ML estimates for possibly hypothetical materials (not first-principles results):

When TiGe2Ga2 in #127 is calculated with ML-r²SCAN, the real part ε_1 of the complex permittivity for 633 nm light is -4.